{"formula": "TaSn5C6", "sg": "C2/m, #12", "xc": "ML-GGA-PBEsol", "bulk modulus [GPa]": 137}
{"formula": "Nb28Sb7C22", "sg": "Fm-3m, #225", "xc": "ML-r²SCAN+rVV10", "bulk modulus [GPa]": 222}
{"formula": "SrNi2I2O8", "sg": "C2/m, #12", "xc": "ML-r²SCAN+U", "bulk modulus [GPa]": 57}
{"formula": "ZrCu3AgGeI10", "sg": "P2_1, #4", "xc": "ML-r²SCAN", "bulk modulus [GPa]": 10.6}
{"formula": "Tl2W3O12", "sg": "C2/c, #15", "xc": "ML-r²SCAN+U", "bulk modulus [GPa]": 63}
{"formula": "Sn2Te4Rh9Se3", "sg": "P4/mmm, #123", "xc": "ML-r²SCAN+rVV10", "bulk modulus [GPa]": 89}
{"formula": "Hf5In2Ga5Rh12", "sg": "P4/mmm, #123", "xc": "ML-r²SCAN", "bulk modulus [GPa]": 196}
{"formula": "Al2Zn8Cu6Ge5", "sg": "P312, #149", "xc": "ML-r²SCAN", "bulk modulus [GPa]": 99}
{"formula": "Rh2ZnTe", "sg": "Fm-3m", "xc": "ML-r²SCAN", "bulk modulus [GPa]": 159}
{"formula": "Nb2GaSi2", "sg": "P4/mbm, #127", "xc": "ML-GGA-PBEsol", "bulk modulus [GPa]": 173}
{"formula": "Ta3Nb2Sn5S20", "sg": "Amm2", "xc": "ML-r²SCAN+rVV10", "bulk modulus [GPa]": 36.0}
{"formula": "Sr4MgAg4Rh3Au8", "sg": "I-4m2, #119", "xc": "ML-r²SCAN", "bulk modulus [GPa]": 88}
{"formula": "AgBiOSe", "sg": "Pca2_1, #29", "xc": "ML-r²SCAN", "bulk modulus [GPa]": 66}
{"formula": "Mn2WF7", "sg": "C2, #5", "xc": "ML-r²SCAN+U", "bulk modulus [GPa]": 57}
{"formula": "LiDySn", "sg": "P6_3mc, #186", "xc": "ML-r²SCAN", "bulk modulus [GPa]": 56}
{"formula": "RbCO2F", "sg": "P2_1/c, #14", "xc": "ML-r²SCAN", "bulk modulus [GPa]": 17.6}
{"formula": "RbSc3O6", "sg": "C2/m", "xc": "ML-r²SCAN", "bulk modulus [GPa]": 78}
{"formula": "SrCdGeS4", "sg": "Ama2, #40", "xc": "ML-r²SCAN+rVV10", "bulk modulus [GPa]": 41.7}
{"formula": "LaRhMg", "sg": "Pnma, #62", "xc": "ML-r²SCAN", "bulk modulus [GPa]": 72}
{"formula": "LaLu2MgNb2Ni6Au6", "sg": "I4/mmm, #139", "xc": "ML-r²SCAN", "bulk modulus [GPa]": 129}
{"formula": "Mg5Al4V6Ga2", "sg": "Cm", "xc": "ML-r²SCAN", "bulk modulus [GPa]": 77}
{"formula": "Y2Sc6Si16Ni19C3", "sg": "P1, #1", "xc": "ML-r²SCAN", "bulk modulus [GPa]": 165}
{"formula": "HfZrCu", "sg": "C2/m, #12", "xc": "ML-r²SCAN", "bulk modulus [GPa]": 117}
{"formula": "Ca11MgBi2Sb11", "sg": "P-6m2, #187", "xc": "ML-r²SCAN", "bulk modulus [GPa]": 40.3}
{"formula": "Nb6FeCo2Ge6", "sg": "P6_3mc, #186", "xc": "ML-r²SCAN", "bulk modulus [GPa]": 183}
{"formula": "Ni3Hf7S14", "sg": "P-3, #147", "xc": "ML-r²SCAN", "bulk modulus [GPa]": 74}
{"formula": "Ca2AsPO7", "sg": "Cm, #8", "xc": "ML-r²SCAN", "bulk modulus [GPa]": 86}
{"formula": "K2NiRh2Se6", "sg": "C2/m", "xc": "ML-r²SCAN+rVV10", "bulk modulus [GPa]": 44.8}
{"formula": "Li7Hf16N24", "sg": "Pmmm, #47", "xc": "ML-r²SCAN", "bulk modulus [GPa]": 194}
{"formula": "C14H12N2O6Zn", "sg": "C2/c, #15", "xc": "ML-r²SCAN+rVV10", "bulk modulus [GPa]": 23.3}
{"formula": "HfTa2O7", "sg": "C2/c, #15", "xc": "ML-r²SCAN+rVV10", "bulk modulus [GPa]": 179}
{"formula": "LaSc3B24", "sg": "P4/mmm", "xc": "ML-r²SCAN", "bulk modulus [GPa]": 183}